## monoclinic AlCuO4Sc (P2/c), missing O atom
ML-DD-RSH-CAM results
remark: further charges may be stable
transition level above valence band (+1/0): 3.2 eV

## monoclinic N3WY (C2/c), Mg-on-Y substitution
ML-HSE06 results
remark: further charges may be stable
transition level above valence band (+1/0): 0.3 eV

## trigonal B3S6Sc (P321), missing S atom
ML-DD-RSH-CAM results
remark: further charges may be stable
transition level above valence band (+1/0): 1.9 eV

## orthorhombic scandium tantalate (ScTaO4) (Pnc2), Ta self-interstitial
ML-r²SCAN with HSE06 band edges results
remark: further charges may be stable
transition level above valence band (+1/0): 4.4 eV

## VO(PO4) (P4/n), Br on O's site
ML-HSE06 results
remark: further charges may be stable
transition level above valence band (+1/0): 1.5 eV

## monoclinic NaS8V5 (Cm), S self-interstitial
ML-HSE06 results
remark: further charges may be stable
transition level above valence band (+1/0): 0.4 eV

## YSc3O6 (Ia-3), Si on Y's site
ML-HSE06 results
remark: further charges may be stable
transition level above valence band (+1/0): 4.8 eV

## trigonal barium zincate (BaZnO2) (P3121), Al-on-Zn substitution
ML-HSE06 results
remark: further charges may be stable
transition level above valence band (+1/0): 3.9 eV

## cubic GeMg6O8 (Fm-3m), Cr-on-Mg substitution
ML-DD-RSH-CAM results
remark: further charges may be stable
transition level above valence band (+1/0): 5.1 eV

## trigonal AsSbSe2W (P312), Nb-on-As substitution
ML-HSE06 results
remark: further charges may be stable
transition level above valence band (+1/0): 0.2 eV

## hexagonal Er3GaNiS7 (P63), antisite S on the Ga sublattice
ML-r²SCAN+rVV10 with HSE06 band edges results
remark: further charges may be stable; 4f levels left out
transition level above valence band (+1/0): 1.0 eV

## orthorhombic silicon diselenide (SiSe2) (Ibam), As-on-Se substitution
ML-r²SCAN+rVV10 with HSE06 band edges results
remark: further charges may be stable
transition level above valence band (+1/0): 0.4 eV

## hexagonal barium monoxide (BaO) (P63/mmc), C-on-O substitution
ML-r²SCAN with HSE06 band edges results
remark: further charges may be stable
transition level above valence band (+1/0): 2.0 eV

## cubic AlGa3P4 (P-43m), Si-on-P substitution
ML-r²SCAN with HSE06 band edges results
remark: further charges may be stable
transition level above valence band (+1/0): 0.1 eV

## cubic antiperovskite INa3O, missing O atom
ML-r²SCAN+rVV10 with HSE06 band edges results
remark: further charges may be stable
transition level above valence band (+1/0): 2.8 eV

## cubic S31Zn32 (P-43m), interstitial Li atom
ML-r²SCAN+rVV10 with HSE06 band edges results
remark: further charges may be stable
transition level above valence band (+1/0): 3.0 eV

## monoclinic CdLaO5Y (P21/m), Zr-on-La substitution
ML-r²SCAN with HSE06 band edges results
remark: further charges may be stable
transition level above valence band (+1/0): 2.9 eV

## monoclinic FeO9Sb3 (P21/m), Ir-on-Sb substitution
ML-HSE06 results
remark: further charges may be stable
transition level above valence band (+1/0): 0.6 eV

## monoclinic O5SnTh2 (P21/m), F-on-O substitution
ML-HSE06 results
remark: further charges may be stable
transition level above valence band (+1/0): 2.8 eV

## CaFe2O4-type strontium yttrium oxide, Mg-on-Y substitution
ML-DD-RSH-CAM results
remark: further charges may be stable
transition level above valence band (+1/0): 1.5 eV

## tetragonal In4O4Si (P42/n), P-on-Si substitution
ML-r²SCAN with HSE06 band edges results
remark: further charges may be stable
transition level above valence band (+1/0): 0.8 eV

## monoclinic MgNSbSi (Cc), P-on-Si substitution
ML-r²SCAN with HSE06 band edges results
remark: further charges may be stable
transition level above valence band (+1/0): 1.2 eV

## monoclinic ClErMoO4 (C2/m), Mg-on-Er substitution
ML-r²SCAN with HSE06 band edges results
remark: further charges may be stable; 4f levels left out
transition level above valence band (+1/0): 0.5 eV

## rhombohedral lithium hexafluoroarsenate (LiAsF6) (R-3), O-on-F substitution
ML-r²SCAN with HSE06 band edges results
remark: further charges may be stable
transition level above valence band (+1/0): 1.9 eV